# Neural-network predictions for known or invented materials

Crystal, Theory, Interfacial energy [J/m^2]
α-FeSi2/ZnO(000-1) Schottky contact, ML-r2SCAN, -2.12
NbCrN on InAlP2(001), ML-r2SCAN, 0.26
Lu/6H-SiC(0001) Schottky contact, ML-r2SCAN, 0.44
Cr3Si/AlAs(001) Schottky contact, ML-r2SCAN, 2.22
FeAl/GaN(000-1) Schottky contact, ML-r2SCAN, 0.40
LaPt5/N-terminated diamond(110) Schottky contact, ML-r2SCAN, 5.07
Zr5Ge3 on InAs(110), ML-r2SCAN, 0.10
RhGa/InAs(110) Schottky contact, ML-r2SCAN, 0.90
BaGe/GaAs(001) Schottky contact, ML-r2SCAN, -0.46
RhO2 on ZnTe(001), ML-r2SCAN, -1.25
V2Ga5 on InAs(110), ML-r2SCAN, 1.07
PdCu on Si(110), ML-r2SCAN, -1.19